Surrogate-model predictions

| formula | functional | remark | result |
|---|---|---|---|
| Pd(111) coating on LiTaO3(11−20) (lithium niobate type) | ML-r²SCAN+rVV10 | this method failed a lab check: a work of adhesion's change between two substrates | work of interfacial separation per unit area 1.16 J/m^2 |
| Pnnm NiSb2(010) on Pmc21 ScAlN2(100) [wurtzite (11-20)] | ML-r²SCAN+rVV10 | this method failed a lab check: work of separation | interface separation energy 0.89 J/m^2 |